These calculated values have been blurred a little, so none is exact.

At the approximate HSE06 level, the partition energy (inside Ge less inside Si0.25Ge0.75) for the Ge/Si0.25Ge0.75(001) heterojunction with an interfacial Ge or Si atom replaced by Se (1.59×10¹⁴ cm⁻²) (remark: the alloy is an ordered stand-in) is 0.1 eV.
At the approximate r2SCAN level, the partition energy (inside In0.5Al0.5As less inside In0.5Ga0.5As) for Si in place of Al, Ga or In at the interface of In0.5Al0.5As on In0.5Ga0.5As(001) (1.44×10¹⁴ per cm²) is about 0.35 eV.
In the approximate HSE06 description of Sn in place of Al, Ga or In at the interface of In0.5Al0.5As on In0.5Ga0.5As(001) (1.44×10¹⁴ per cm²), the partition energy (inside In0.5Al0.5As less inside In0.5Ga0.5As) is about 0.06 eV.
Going by approximate r2SCAN, the partition energy (inside Si0.5Ge0.5 less inside Si) for Sn in place of Ge or Si at the interface of Si0.5Ge0.5 on Si(001) (1.69×10¹⁴ per cm²) (remark: the alloy is an ordered stand-in) should be 0.03 eV.
Using approximate HSE06, we find that the partition energy (inside Si0.75Ge0.25 less inside Si) for a substitutional N impurity (Ge or Si site) at the Si0.75Ge0.25-on-Si(001) interface (1.69×10¹⁴ cm⁻²) (remark: another sort of site lies lower; the alloy is an ordered stand-in; a nearly equal site gives another shift) is -0.09 eV.
Going by approximate r2SCAN, the partition energy (inside AlAs less inside GaAs) for carbon occupying the arsenic site at the boundary between the AlAs layer and the underlying GaAs(001) (1.56×10¹⁴ cm⁻²) should be -0.26 eV.
For Cl as an interstitial at the interface of Ge on Si(111) (1.95×10¹⁴ per cm²) (remark: another sort of site lies lower), approximate HSE06 gives the partition energy (inside Ge less inside Si) as about -0.34 eV.
The partition energy (inside Si0.5Ge0.5 less inside Si) that approximate r2SCAN assigns to a substitutional In impurity (Ge or Si site) at the Si0.5Ge0.5-on-Si(001) interface (1.69×10¹⁴ cm⁻²) (remark: the alloy is an ordered stand-in) is about -0.3 eV.
The partition energy (inside In0.5Ga0.5P less inside GaAs) obtained with approximate HSE06 for Sc in place of Ga or In at the interface of In0.5Ga0.5P on GaAs(001) (1.56×10¹⁴ per cm²) is about -0.5 eV.
As for an interstitial copper atom at the interface of AlN grown on (0001)-oriented GaN (2.85×10¹⁴ cm⁻²), the partition energy (inside AlN less inside GaN) with approximate r2SCAN comes out at about 0.85 eV.
